Output of a DFT surrogate for possibly hypothetical materials.

Calculations on As on S's site in Tl3PuS3 (space group P21/m) with ML-r²SCAN+rVV10 with HSE06 band edges (remark: further charges may be stable) yield an E(+/0) - E<sub>VBM</sub> of 0.17 eV. With ML-r²SCAN with HSE06 band edges, we obtain for Al on Zn's site in HgZn4Se4S (space group Imm2) (remark: further charges may be stable) an E(+/0) - E<sub>VBM</sub> of 1.81 eV. Calculations on interstitial arsenic in cobalt aluminum arsenide (CoAl<sub>2</sub>As<sub>3</sub>) (space group Cc, #9) with ML-r²SCAN+rVV10 with HSE06 band edges (remark: further charges may be stable) yield an E(+/0) - E<sub>VBM</sub> of 0.65 eV. Calculations on O vacancy in SrPtO3 (space group Cmcm) with ML-DD-RSH-CAM (remark: further charges may be stable) yield an E(+/0) - E<sub>VBM</sub> of 1.03 eV. Calculations on a promethium substitutional on barium in barium gallium tin hydride (BaGaSnH) (space group P3m1, #156) with ML-HSE06 (remark: further charges may be stable; 4f levels left out) yield an E(+/0) - E<sub>VBM</sub> of 0.79 eV. Calculations on the hydrogen interstitial in InSiP<sub>3</sub> (space group Pnma, #62) with ML-DD-RSH-CAM (remark: further charges may be stable) yield an E(+/0) - E<sub>VBM</sub> of 0.36 eV. Calculations on a vacancy on the selenium sublattice in Mg<sub>4</sub>Sb<sub>4</sub>TeSe<sub>9</sub> (space group P-1, #2) with ML-HSE06 (remark: further charges may be stable) yield an E(+/0) - E<sub>VBM</sub> of 0.74 eV. Calculations on a selenium antisite on the cobalt site in aluminum cobalt iridium selenide (AlCoIrSe<sub>4</sub>) (space group P2, #3) with ML-HSE06 (remark: further charges may be stable) yield an E(+/0) - E<sub>VBM</sub> of 0.45 eV. With ML-r²SCAN with HSE06 band edges, we obtain for interstitial H in FrK2Ga9 (space group I-4m2) (remark: further charges may be stable) an E(+/0) - E<sub>VBM</sub> of 0.43 eV. With ML-r²SCAN with HSE06 band edges, we obtain for Br on O's site in PrBiO3 (space group R3c) (remark: further charges may be stable; 4f levels left out) an E(+/0) - E<sub>VBM</sub> of 3.15 eV. Calculations on the hydrogen interstitial in magnesium titanium oxide (MgTiO<sub>3</sub>) (space group R-3, #148) with ML-HSE06 (remark: further charges may be stable) yield an E(+/0) - E<sub>VBM</sub> of 4.23 eV. With ML-r²SCAN+rVV10 with HSE06 band edges, we obtain for F on O's site in C16H12K2O6 (space group P21/c) (remark: further charges may be stable) an E(+/0) - E<sub>VBM</sub> of 2.65 eV. With ML-DD-RSH-CAM, we obtain for a vacancy on the oxygen sublattice in vanadium oxide (V<sub>2</sub>O<sub>5</sub>) (space group I4/m, #87) (remark: further charges may be stable) an E(+/0) - E<sub>VBM</sub> of 3.56 eV. With ML-HSE06, we obtain for an actinium substitutional on indium in indium aluminum nitride (InAl<sub>7</sub>N<sub>8</sub>) (space group Cm, #8) (remark: further charges may be stable) an E(+/0) - E<sub>VBM</sub> of 0.59 eV. With ML-HSE06, we obtain for a lutetium substitutional on zirconium in barium zirconium oxide (BaZrO<sub>3</sub>) (space group Pm-3m, #221) (remark: further charges may be stable) an E(+/0) - E<sub>VBM</sub> of 0.41 eV. With ML-HSE06, we obtain for an aluminum substitutional on zinc in barium zinc nitride (Ba<sub>2</sub>ZnN<sub>2</sub>) (space group I4/mmm, #139) (remark: further charges may be stable) an E(+/0) - E<sub>VBM</sub> of 0.97 eV.